Surrogate-model predictions

At the ML-r²SCAN+rVV10 level, Ho (10-11) on top of Mo2C (101) shows a work of interfacial separation of 3.97 J m-2.
According to ML-r²SCAN+rVV10, Fm-3m LiCl(100) on Pm-3m Mg3NF3(100) has a work of interfacial separation of 0.53 J m-2.
According to ML-r²SCAN+rVV10, In (101) on top of Zr (10-11) has a work of interfacial separation of 2.8 J m-2.
According to ML-r²SCAN+rVV10, K2HgO2 (001) on top of LaCuOSe (102) has a work of interfacial separation of 0.59 J m-2.